Estimated by a model fitted to DFT

With estimated HSE, we obtain for the C–vacancy pair moving on the N sublattice in Si3N4 (P63/m, #176) (β-phase, neutral charge state) a migration barrier of 5.12 eV. Calculations on diffusion of interstitial S in GeO2 (P42/mnm, #136) (rutile, 4+ charge state) with estimated r²SCAN yield a migration barrier of 2.03 eV. With surrogate r²SCAN, we obtain for diffusion of interstitial vanadium in GaAs (F-43m, #216) (zinc-blende, 3+ charge state) a migration barrier of 1.3 eV. With surrogate r²SCAN, we obtain for diffusion of interstitial Cr in SiO2 (P3221, #154) (α-quartz, 3+ charge state) a migration barrier of 0.53 eV. With ML-estimated r²SCAN, we obtain for diffusion of interstitial Mn in TiO2 (P42/mnm, #136) (rutile, 1+ charge state) a migration barrier of 0.89 eV. Calculations on diffusion of interstitial P in GaN (P63mc, #186) (wurtzite, 1+ charge state) with estimated r²SCAN yield a migration barrier of 1.12 eV. With estimated r²SCAN, we obtain for Se migration by the vacancy mechanism in Al2O3 (C2/m) (θ-phase, on O's site, paired with a vacancy of O, charge 0) a migration barrier of 4.21 eV. Calculations on the W–vacancy pair moving on the C sublattice in SiC (P63mc, #186) (4H, 1+ charge state) with ML-predicted r²SCAN yield a migration barrier of 5.03 eV. With surrogate r²SCAN, we obtain for the Mn–vacancy pair moving on the Ge sublattice in Ge (Fd-3m, #227) (diamond-cubic, neutral charge state) a migration barrier of 0.88 eV. With surrogate HSE, we obtain for diffusion of interstitial Se in Y2O3 (Ia-3, #206) (bixbyite, neutral charge state) a migration barrier of 1.19 eV. Calculations on diffusion of interstitial Co in AlAs (F-43m, #216) (zinc-blende, neutral charge state) with ML-estimated HSE yield a migration barrier of 0.39 eV. With estimated HSE, we obtain for diffusion of interstitial P in GaSb (F-43m, #216) (zinc-blende, 1+ charge state) a migration barrier of 0.58 eV.